ML estimates:

Crystal	Symmetry	System	Theory	Remark	Result
Sr6RhAu	C2/m	-	ML-r2SCAN+rVV10	-	energy of formation -0.27 eV per atom
CdSiAs2	I-42d	In on Cd's site, in the growth that favours it most	ML-r2SCAN with HSE06 band edges	further charges may be stable	formation energy with Fermi level in mid gap 0.34 eV
BaZrO3/SrHfxTi1−xO3 (x = 0.25) interface, coherently strained to (001)-oriented AgNbO3	-	-	an ML model of a dielectric-dependent hybrid + spin-orbit coupling	this method failed a lab check	hole barrier from the first layer into the second -0.30 eV
V3CuC2	P63/mmc	(0001) surface	ML-r²SCAN	-	surface energy 2.16 J/m²
La2In4GaGe3	P-3m1	(11-22) surface	ML-r²SCAN	-	surface energy 0.57 J/m²
K2Se	Pnma	-	ML-HSE06	-	electronic permittivity 3.36
Sc7Ga2Te2	Imm2	-	ML-r²SCAN	-	estimated band gap 0.00 eV
Cu(001)–zabuyelite-type Li2CO3(001) interface	-	-	ML-r2SCAN+rVV10	this method failed a lab check	work of separation 0.42 J/m²
ordered GaTa0.125Nb0.875O4	Cm	-	ML-r²SCAN	-	mean electron mass 4.0 electron masses
Ag(111)/Cu2HgSiTe4(110), lattice match 3	-	-	ML-r2SCAN+rVV10	this method failed a lab check	work of separation 1.08 J/m²
AlAs1−xSbx (x = 0.6875)/In0.5Al0.5As0.25P0.75 interface, coherently strained to (001)-oriented GaAs	-	-	ML-HSE06 + spin-orbit coupling	this method failed a lab check	hole barrier from the first layer into the second 1.03 eV
RbNa3CeFe4Bi3S12	Amm2	neutral Rb vacancy, at the Rb-rich extreme	ML-r2SCAN+rVV10	-	defect formation energy 2.64 eV
crystalline Hf3NiN4 on amorphous ZrO2	-	-	ML-r²SCAN	a learned potential made the glass; this method failed a lab check	effective work function 3.67 eV
BaZnGaF7	P21/c	S dopant on a F site	ML-HSE06	further charges may be stable	transition level above valence band (+1/0) 2.92 eV
BaGe4Se5	P4/nmm	-	ML-r2SCAN+rVV10	-	bulk modulus 41.8 GPa
film of Si3Ge(110) [diamond structure (100)] on SrZn2As2(10-11)	-	-	ML-r2SCAN+rVV10 with HSE06 band edges	-	valence offset (film less substrate) -0.13 eV
amorphous Sb35Ti19Se46	-	-	ML-r2SCAN with HSE06's shift	a learned potential made the glass; this method failed a lab check	estimated Tauc gap 1.13 eV
Sc2TiO5	Cm	(001) face	ML-r2SCAN+rVV10	-	ionization potential 6.19 eV
amorphous Ge24As48S28	-	-	an ML model of a learned potential	-	density 3.97 g/cm³
TiAlV3BiO9	Pnma	-	ML-r2SCAN+U+rVV10	-	bulk modulus 170 GPa
Zr4MnPd3	P4/mmm	-	ML-r²SCAN	-	energy of formation -0.47 eV per atom
K3Na2SnBi3	Ibca	Na on Sn's site	ML-HSE06	further charges may be stable	transition level above valence band (+1/0) 0.15 eV
CaMn2O3	Immm	for T = 300 K	ML-r2SCAN+U	-	isotopically pure lattice thermal conductivity 6.2 W/(m K)
amorphous Ge33In27Sn3Te37	-	-	ML-r2SCAN+rVV10	a learned potential made the glass	Young's modulus 36.9 GPa
SrTaSn6N2O9	C2/m	-	ML-r²SCAN	-	shear modulus 30.2 GPa
Ga3Cu6Ni6Se2S12	P41	-	ML-r²SCAN	-	resistivity at 300 K 82 μΩ cm
Sr5Mo2N7	P-1	(001) face, from the bulk band edges	ML-HSE06	-	ionization potential 3.72 eV
Si(VO4)F	C2/m	(001) face, from the bulk band edges	ML-HSE06	-	ionization potential 10.22 eV
AlAs	P63/mmc	(10-10) face	ML-r²SCAN	-	work function 5.33 eV
Nb6RhGa	Pm-3	-	ML-r²SCAN	-	energy of formation -0.28 eV per atom
La3Ta3In8SnPt24	R3	-	ML-r²SCAN	-	plasma frequency 2.04 eV
RbGa3(SeO3)2F6	P63mc	-	ML-r²SCAN	without LO-TO splitting	top optical phonon 879 cm⁻¹